Surrogate-model predictions

- ZrGe2 (001) on HfGeO4 (103): estimated r2SCAN+rVV10 (remark: this method failed a lab check: work of separation) work of separation W_sep 1.7 J m-2
- In2O3 (11−20) (corundum structure) with a CoAl (110) overlayer: estimated r2SCAN+rVV10 (remark: this method failed a lab check: a work of adhesion's change between two substrates) work of separation W_sep 2.2 J m-2
- Sb2Te (0001) on NbIr3 (110): estimated r2SCAN+rVV10 work of separation W_sep 3.2 J m-2
- CuAl2 (101) on InSbS3 (001): estimated r2SCAN+rVV10 (remark: this method failed a lab check: work of separation) work of separation W_sep 0.8 J m-2
- Fm-3m LaTe(100) on P42/mnm RuO2(100): estimated r2SCAN+rVV10 work of separation W_sep 2.9 J m-2
- FeAs2 (010) on Bi2O2Se (103): estimated r2SCAN+rVV10 work of separation W_sep 0.6 J m-2
- BiGaO3 (001) on InGaN2 (010) [wurtzite (10-10)]: estimated r2SCAN+rVV10 work of separation W_sep 1.6 J m-2
- HfIr3 (111) on ZrRh3 (100): estimated r2SCAN+rVV10 work of separation W_sep 4.9 J m-2
- R-3m MgCN2(01-12) on Fm-3m Rb2SnCl6(100): estimated r2SCAN+rVV10 work of separation W_sep 0.3 J m-2
- TbHg (111) on NbPd3 (101): estimated r2SCAN+rVV10 work of separation W_sep 3.7 J m-2
- hexagonal Co (0001) on RuGa2 (001): estimated r2SCAN+rVV10 (remark: this method failed a lab check: work of separation) work of separation W_sep 3.7 J m-2
- Ima2 Ca2Ga2O5(010) on Pm-3m CsPbBr3(110): estimated r2SCAN+rVV10 work of separation W_sep 0.8 J m-2
- Cu2CdSiTe4 (001) on AgAlSe2 (101): estimated r2SCAN+rVV10 work of separation W_sep 0.5 J m-2
- NbPd3 (001) on LaRh2 (111): estimated r2SCAN+rVV10 work of separation W_sep 3.4 J m-2
- Nd2O3 (0001) on SrMg2As2 (0001): estimated r2SCAN+rVV10 work of separation W_sep 1 J m-2
- Cmcm TlI(010) on R-3m MgB9N(0001): estimated r2SCAN+rVV10 work of separation W_sep 0.6 J m-2
- SrO-terminated SrTiO3 (001) (cubic perovskite type) with a Pb (001) overlayer: estimated r2SCAN+rVV10 (remark: this method failed a lab check: a work of adhesion's change between two substrates) work of separation W_sep 0.4 J m-2
- Pm-3m Ti3AlN(100) on F-43m YPtSb(100): estimated r2SCAN+rVV10 (remark: this method failed a lab check: work of separation) work of separation W_sep 2.4 J m-2
- Y2Ge2O7 (001) on SrO2 (001): estimated r2SCAN+rVV10 work of separation W_sep 0.8 J m-2
- SrP (10-10) on InGaO3 (0001): estimated r2SCAN+rVV10 work of separation W_sep 1.8 J m-2
- BaNb7O9 (001) on ScAs (100): estimated r2SCAN+rVV10 work of separation W_sep 1 J m-2
- TaN (10-11) (P-6m2) on Cs2S (100): estimated r2SCAN+rVV10 (remark: this method failed a lab check: work of separation) work of separation W_sep 0.5 J m-2
- Fe (110) on Cu6Sn5 (100): estimated r2SCAN+rVV10 work of separation W_sep 2.8 J m-2
- Fm-3m HfB12(110) on P63/mcm Mn5Ge3(10-10): estimated r2SCAN+rVV10 work of separation W_sep 3.7 J m-2
- HfMo2 (100) on TaRu (110): estimated r2SCAN+rVV10 work of separation W_sep 5.1 J m-2
- Ag (100) on cubic GeTe (110): estimated r2SCAN+rVV10 (remark: this method failed a lab check: work of separation) work of separation W_sep 1.1 J m-2
- Ni3N (0001) on BaF2 (111): estimated r2SCAN+rVV10 (remark: this method failed a lab check: work of separation) work of separation W_sep 0.8 J m-2
- P-42m AgIn5Se8(001) on Pbca PdSe2(001): estimated r2SCAN+rVV10 work of separation W_sep 0.4 J m-2
- TaN (10-10) (P-6m2) on MnF2 (101): estimated r2SCAN+rVV10 (remark: this method failed a lab check: work of separation) work of separation W_sep 1.1 J m-2
- Pm-3m YPd3(110) on P21/c Ba3As14(010): estimated r2SCAN+rVV10 (remark: this method failed a lab check: work of separation) work of separation W_sep 1.8 J m-2
- Ti4O5 (100) on CaWO4 (101): estimated r2SCAN+rVV10 (remark: this method failed a lab check: work of separation) work of separation W_sep 1.1 J m-2
- I4/mcm Ta2Ni(110) on R-3m B13C2(01-12): estimated r2SCAN+rVV10 work of separation W_sep 5.6 J m-2